Estimates, from a fitted model

material=Yb1.5Ca0.5Sn2Au3, property=ML-estimated electrical resistivity, value=21.5 μΩ cm
Chapter 3 focuses on Sc3Ga7Ni3Sb5, with an ML-estimated specific resistance of 116 μΩ cm.